Rough figures, taken from calculations and perturbed at random

{"formula": "monoclinic HfO2", "sg": "P21/c", "case": "Al on Hf's site next to interstitial Cu", "xc": "approximate HSE", "(2+/3+) charge transition level above the VBM [eV]": -0.47}